ML estimates for known or invented materials (not first-principles results).

We ran an ML model of a learned potential on non-crystalline Si0.51Ta0.32Sc0.17Ox and found that its density is 4.1 g/cm^3.
We ran ML-r2SCAN+rVV10 with HSE06 band edges on interstitial Sb in MgKSb (space group P4/nmm) (remark: further charges may be stable) and found that its ε(+/0) − Ev is 0.7 eV.
When a neutral Na-site vacancy in WNa4O5 (space group P21/c) (Na-rich) is calculated with ML-r²SCAN, the formation energy E_f is 4.1 eV.
We ran ML-r2SCAN+rVV10 on Ga(010) on top of Ti2N(111) (remark: this method failed a lab check) and found that its work of separation is 2.2 J m-2.
We ran an ML model of a learned potential on amorphous Si53Al28Ti19 oxynitride with 34% N and found that its density is 2.9 g/cm^3.
When the Os(10-10)/ML PtSe2 contact is calculated with ML-r2SCAN+rVV10 with HSE06 band edges (remark: this method failed a lab check), the ΦBn is 1.3 eV.
When a CsN3(110)/VIr3(110) junction is calculated with ML-r2SCAN+rVV10 (remark: this method failed a lab check), the work of separation is 1.1 J m-2.
We ran ML-r²SCAN on ZnVMg2N (space group P4/mmm) and found that its E_form is -0.5 eV atom⁻¹.
When KFe2As2O8 (space group P21/c) is calculated with ML-HSE, the predicted VBM–CBM gap is 1.9 eV.
When Rh3Ta2 (space group Fdd2) is calculated with ML-r²SCAN, the predicted VBM–CBM gap is 0.0 eV.
When the AlSb0.6875As0.3125/GaSb0.125As0.875 interface on a (110) GaAs substrate is calculated with ML-HSE06+SOC (remark: this method failed a lab check), the conduction band lineup (GaAs0.875Sb0.125 measured from AlAs0.3125Sb0.6875) is 0.2 eV.
We ran ML-r²SCAN on Sc2Au3Al5 (space group Cmc21) and found that its bulk elastic modulus is 115 GPa.
We ran ML-HSE on a Sn antisite on the As site in SnCd3Mg7As8 (space group P21) (remark: further charges may be stable) and found that its ε(0/-) − Ev is 0.5 eV.
When amorphous SiO2/HfO2 with an oxide layer of 50% Ac and 50% Tm is calculated with ML-r²SCAN (remark: a learned potential made the glass; this method failed a lab check; the HfO2 is largely crystalline), the change in threshold voltage is -0.43 V.
When AgCu2Co2Ca (space group Cmmm) is calculated with ML-r²SCAN, the E_form is 0.0 eV atom⁻¹.
We ran ML-r2SCAN+rVV10 on a NiSi(001)/Cu(100) junction (remark: this method failed a lab check) and found that its work of separation is 3.2 J m-2.